Machine-learning estimates (not simulated directly).

Sm3Ru6Sn5 (Immm) by ML-r2SCAN -> formation energy from the elements -0.43 eV atom⁻¹
GaAs1−xSbx (x = 0.625)/Al0.6875Ga0.3125As0.625Sb0.375, pseudomorphic on GaAs(001) by ML-HSE06 + SOC (remark: this method failed a lab check) -> ΔEv (GaAs0.375Sb0.625 relative to Al0.6875Ga0.3125As0.625Sb0.375) 0.57 eV